Estimates, from a fitted model

For each compound: ML-estimated fundamental gap [eV]; ML-estimated melting point [K]; ML-estimated static permittivity; ML-estimated shear modulus [GPa]; ML-estimated Debye temperature Θ_D [kelvins]
OsNiSr2O6 is 0.62 1775 15.5 47.3 350
K3CuO2 is 2.39 966 8.1 13.3 260
SnAg2CaSe4 is 1.29 1085 14.9 12.6 160
BiCs3Se3 is 1.94 966 8.7 6.7 110
CuSbPt1.3PbSe1.7 is 0.54 984 28.8 22.7 170
Ga2Se0.13Te2.87 is 1.12 1061 13.5 16.8 200
AlMnTeO6 is 2.45 1504 12.4 95 600
Pb0.2Ba0.8O is 3.12 1705 46.5 34.1 250
As0.83P0.17 is 0.29 803 19.2 24.4 240
Si0.0768C0.0192Ge0.882N0.022 is 0.67 952 16.3 48.3 360
PtI2O6 is 2.01 819 7.9 25.3 230
Rb0.75Cs1.25HgSe2H4O2 is 2.31 625 9.0 8.1 150
CsYCdSe2.85S0.15 [#63] is 2.53 1400 11.7 15.2 170
C0.6O0.4 is 3.29 379 2.88 5.2 240
Sm4Si2.25Ge0.75O12 [#220] is 5.98 1977 12.7 66 470
Ag2SrSi0.9Ge0.1S4 is 2.10 1253 11.7 19.2 230
Si0.04Sn0.96Bi2Te4 is 0.19 857 377 18.6 150
GaNaSO is 3.84 1288 8.2 24.3 340
Rb2In2SeS3 is 2.96 1140 8.7 11.7 180
Sc0.3PGe0.7Se4 is 1.74 869 10.5 10.4 170
InSnSbSe is 0.27 841 21.4 16.4 170
LaSmSr2Se5 is 2.11 1763 17.6 26.9 230
Li0.9H0.1BeN is 3.80 1442 11.2 69 870
Fe2TbO5 is 1.49 1819 19.7 69 500
Al0.1AgGa0.9Zn2Te4 is 1.54 1176 10.6 20.8 200
Au2YClO4 is 2.04 1403 9.8 36.6 270
CrKSiO4 is 3.30 1776 7.3 56 550
La2Ba2O5 is 4.57 2116 30.9 38.5 300
Ce1.84Sm0.16Te3 is 0.92 1797 20.6 25.4 190
AsSN is 2.60 696 8.9 18.7 270
NiC0.2Ge0.8O3 is 3.91 1605 9.2 70 550
EuMn2O6Sr is 1.08 1836 28.4 88 490